Estimates for ideal, clean interfaces

I4₁/amd Sn(101) deposited on Pnma YCuS₂(001)
functional: estimated r2SCAN+rVV10
remark: this method failed a lab check: work of separation
work of separation per unit area: 0.52 J/m2

P63/mcm Hf5Al3N(10-10) on Fm-3m Li2S(110)
functional: estimated r2SCAN+rVV10
remark: this method failed a lab check: work of separation
work of separation per unit area: 1.02 J/m2

P6₃/mmc C(0001) deposited on Fddd Sc₂S₃(001)
functional: estimated r2SCAN+rVV10
remark: this method failed a lab check: work of separation
work of separation per unit area: 0.28 J/m2

Cmcm NbB(010) deposited on P6₃/mmc La(0001)
functional: estimated r2SCAN+rVV10
work of separation per unit area: 3.07 J/m2

Cmcm NiB(111) on I4/mcm Cr5B3(112)
functional: estimated r2SCAN+rVV10
work of separation per unit area: 4.96 J/m2

P63/mcm Hf5Ge3(10-11) on I4/mmm Pt2Si(100)
functional: estimated r2SCAN+rVV10
work of separation per unit area: 3.66 J/m2

Au(111) on Ta2O5(111) (B-type pentoxide structure)
functional: estimated r2SCAN+rVV10
remark: this method failed a lab check: a work of adhesion's change between two substrates
interface separation energy: 0.5 J/m2

Pbcn V₂C(110) deposited on C2/c LiTa₃O₈(110)
functional: estimated r2SCAN+rVV10
remark: this method failed a lab check: work of separation
work of separation per unit area: 2.73 J/m2

LaGaO₃(010) covered by Nb(110)
functional: estimated r2SCAN+rVV10
remark: this method failed a lab check: a work of adhesion's change between two substrates
interface separation energy: 3.42 J/m2

Pm3̄m PrMg(100) deposited on Pm3̄m ZrRu(100)
functional: estimated r2SCAN+rVV10
work of separation per unit area: 3.59 J/m2

P6/mmm YGa₂(112̄0) deposited on Fddd TiSi₂(001)
functional: estimated r2SCAN+rVV10
work of separation per unit area: 2.56 J/m2

Cmcm LaRh(111) on F-43m GaAs(100)
functional: estimated r2SCAN+rVV10
remark: this method failed a lab check: work of separation
work of separation per unit area: 2.15 J/m2